Ca2NiTlO6 [Pmmm]; ML-r2SCAN+U; net magnetization 0.05 T
ErCu3As [Pm-3m]; ML-r2SCAN (remark: probably metallic, and in good metals electrons carry most of the heat); theoretical minimum κ_L 0.74 W/m·K